According to ML-r²SCAN with HSE06 band edges, a Pt atom occupying an In lattice site in monoclinic W2InAgO8 [No. 15] (under the most favorable growth conditions for the defect) (remark: further charges may be stable) has a formation energy (EF = Eg/2) of 1.13 eV.
At the ML-r²SCAN+rVV10 with HSE06 band edges level, Mg on In's site in AgBe2InTe4 [I-42m] (in the growth that favours it most) (remark: further charges may be stable) shows a formation energy (EF = Eg/2) of -0.13 eV.
At the ML-r²SCAN+rVV10 with HSE06 band edges level, a Zn atom occupying a Te lattice site in tetragonal Ag5CsTe3 [No. 136] (under the most favorable growth conditions for the defect) (remark: further charges may be stable) shows a formation energy (EF = Eg/2) of 2.09 eV.
According to ML-r²SCAN with HSE06 band edges, S on O's site in SrMoO4 [P21/c] (in the growth that favours it most) (remark: further charges may be stable) has a formation energy (EF = Eg/2) of 1.41 eV.
At the ML-r²SCAN with HSE06 band edges level, N on S's site in Ag2ZnSnS4 [I-4] (in the growth that favours it most) (remark: further charges may be stable) shows a formation energy (EF = Eg/2) of 3.49 eV.
According to ML-r²SCAN with HSE06 band edges, an Y-on-Li antisite defect in tetragonal BiY3Li4Se8 [No. 123] (under the most favorable growth conditions for the defect) (remark: further charges may be stable) has a formation energy (EF = Eg/2) of -0.08 eV.
According to ML-r²SCAN with HSE06 band edges, the K self-interstitial in hexagonal CoKO2 [No. 194] (under the most favorable growth conditions for the defect) (remark: further charges may be stable) has a formation energy (EF = Eg/2) of 7.17 eV.
According to ML-r²SCAN with HSE06 band edges, a N atom occupying an O lattice site in orthorhombic SrB2O4 [No. 60] (under the most favorable growth conditions for the defect) (remark: further charges may be stable) has a formation energy (EF = Eg/2) of 2.03 eV.